Estimated by a model fitted to DFT

ML-predicted r2SCAN gives the Be_Y–V_Y complex, q = -4 in YOF (R-3m) (rhombohedral) a long-range migration barrier of 2.52 eV.